# Machine-learning estimates for known or invented materials

When Y3Hf2S2 (space group R-3m, rhombohedral) is calculated with ML-r²SCAN, the bare plasma frequency ω_pl is 2.42 eV.
When Nd2PdPb (space group P42/mnm) is calculated with ML-r²SCAN, the bare plasma frequency ω_pl is 2.30 eV.